Values estimated by a neural network (not first-principles results)

Formula & Symmetry & Case & Functional & Result \\
\hline
Sr2Pb(OH)8 & P21/c & - & ML-r²SCAN & Tr(κ_L)/3 of the isotopically pure material at room temperature (BTE, r2SCAN functional) 1.9 W/(m K) \\
ErCrO4 & I41/a & at 300 K & ML-r2SCAN+U+rVV10 & k_L (no isotope scattering) 6 W/(m K) \\
KLuZn4S6 (potassium lutetium zinc sulfide) & R-3m & temperature: 300 & ML-r²SCAN & Tr(κ_L)/3 of the isotopically pure material at room temperature (BTE, r2SCAN functional) 6 W/(m K) \\
La3AgAl2S8 (lanthanum silver aluminum sulfide) & I-42d & temperature: 300 & ML-r²SCAN & Tr(κ_L)/3 of the isotopically pure material at room temperature (BTE, r2SCAN functional) 0.7 W/(m K) \\